A fitted model's guesses for real and hypothetical materials (not first-principles results)

ML-r2SCAN run on iridium oxide on top of Cd2SeTe(110) finished: interface energy = -0.12 J/m²
ML-r2SCAN run on potassium on top of gallium nitride (000-1) finished: interface energy = 1.70 J/m²
ML-r2SCAN run on YPt3 on top of SiGe(110) finished: interface energy = -0.34 J/m²
ML-r2SCAN run on Nb3Rh on top of indium arsenide (001) finished: interface energy = 0.48 J/m²
ML-r2SCAN run on NbO on F-terminated diamond(001) finished: interface energy = -4.06 J/m²
ML-r2SCAN run on VPt2 on top of AlGaSb2(001) finished: interface energy = 0.10 J/m²
ML-r2SCAN run on NbIr3 on top of InGaAs2(110) finished: interface energy = 1.24 J/m²
ML-r2SCAN run on zirconium monohydride on top of gallium nitride (000-1) finished: interface energy = -1.57 J/m²
ML-r2SCAN run on titanium nitride on top of 6H-SiC(0001) finished: interface energy = 1.07 J/m²
ML-r2SCAN run on NbTe2 on AlGaN2(0001) finished: interface energy = 1.33 J/m²
ML-r2SCAN run on tungsten on top of aluminum arsenide (110) finished: interface energy = 2.07 J/m²
ML-r2SCAN run on cadmium on top of SiGe(110) finished: interface energy = 0.76 J/m²
ML-r2SCAN run on lutetium diboride on top of germanium(110) finished: interface energy = 0.99 J/m²
ML-r2SCAN run on NbPt2 on top of AlGaN2(000-1) finished: interface energy = 2.08 J/m²
ML-r2SCAN run on CaGe on top of InGaP2(110) finished: interface energy = -0.25 J/m²
ML-r2SCAN run on divanadium carbide on top of gallium arsenide (110) finished: interface energy = 1.56 J/m²
ML-r2SCAN run on titanium monoboride on top of aluminum nitride (0001) finished: interface energy = 2.18 J/m²
ML-r2SCAN run on Ca2In on top of F-terminated diamond(001) finished: interface energy = -3.44 J/m²
ML-r2SCAN run on ScPd3 on ZnTe(001) finished: interface energy = 0.41 J/m²
ML-r2SCAN run on Pt5Ga3 on top of aluminum nitride (000-1) finished: interface energy = 1.58 J/m²
ML-r2SCAN run on erbium on top of InGaP2(110) finished: interface energy = -3.59 J/m²
ML-r2SCAN run on Zr2Cu on Ge(110) finished: interface energy = -1.10 J/m²
ML-r2SCAN run on BaSi6 on top of silicon(111), with Al segregation finished: interface energy = 0.05 J/m²
ML-r2SCAN run on Zr on AlP(001) finished: interface energy = -0.99 J/m²
ML-r2SCAN run on Mg2La on top of aluminum arsenide (001) finished: interface energy = -0.79 J/m²
ML-r2SCAN run on scandium monoselenide on top of 6H-SiC(000-1) finished: interface energy = 1.32 J/m²
ML-r2SCAN run on ZrCu5 on top of germanium(110) finished: interface energy = 0.48 J/m²
ML-r2SCAN run on NbNi3 on top of Ga2AsSb(001) finished: interface energy = 0.79 J/m²
ML-r2SCAN run on ZrMo2 on top of zinc oxide (000-1) finished: interface energy = -3.87 J/m²
ML-r2SCAN run on MoIr3 on top of indium arsenide (001) finished: interface energy = 1.34 J/m²
ML-r2SCAN run on ErPt3 on 3C-SiC(001) finished: interface energy = 1.03 J/m²
ML-r2SCAN run on lanthanum monotelluride on top of 4H-SiC(0001) finished: interface energy = 1.96 J/m²